These calculated values have been blurred a little, so none is exact

- HfO2 [Pca21], F on O's site next to Mg on Hf's site: approximate HSE (remark: the host may rearrange around F_O–Mg_Hf(+1); the host may rearrange around Mg_Hf(0)) Eb for F_O• + Mg_Hf× ⇌ (F_O–Mg_Hf)• (isolated defects minus complex) 0.46 eV